Machine-learning estimates, not calculations

cubic NiAl(110)/rhombohedral GaF$_{3}$(10$\bar{1}$4) interface by surrogate r²SCAN+rVV10 (remark: this method failed a lab check: work of separation) -> work of separation 1.5 J/m²
kagome CoSn(10$\bar{1}$0)/L12 ThRh$_{3}$(100) interface by surrogate r²SCAN+rVV10 -> work of separation 3.94 J/m²
Ru(0001) on Ti-ended Ti3AlC2(0001) (312 MAX structure) by surrogate r²SCAN+rVV10 (remark: this method has passed no lab check, and failed one on pairs that react) -> work of separation 5.51 J/m²
monoclinic Nb$_{2}$Se(100)/bcc V(100) interface by surrogate r²SCAN+rVV10 -> work of separation 2.93 J/m²
Pm-3m SrHg(100) on Fm-3m Rh(111) by surrogate r²SCAN+rVV10 -> work of separation 2.8 J/m²
Fd-3m MgAl2O4(110) on Pnma LaGaO3(001) by surrogate r²SCAN+rVV10 -> work of separation 2.85 J/m²
rhombohedral MgTiO$_{3}$(10$\bar{1}$4)/cubic GeTe(110) interface by surrogate r²SCAN+rVV10 -> work of separation 0.55 J/m²
tetragonal MnIr(101)/hexagonal Zn(0001) interface by surrogate r²SCAN+rVV10 -> work of separation 3.02 J/m²
fcc Pb(100)/cubic LaPd$_{3}$(110) interface by surrogate r²SCAN+rVV10 -> work of separation 2.36 J/m²
Pbam Ru5Si3(010) on I4/mcm AgAuF4(110) by surrogate r²SCAN+rVV10 (remark: this method failed a lab check: work of separation) -> work of separation 2.59 J/m²
ε-Cu$_{15}$Si$_{4}$(100)/cubic LaSe(100) interface by surrogate r²SCAN+rVV10 -> work of separation 1.78 J/m²
cubic SnF$_{3}$(100)/cubic MnO(100) interface by surrogate r²SCAN+rVV10 -> work of separation 0.83 J/m²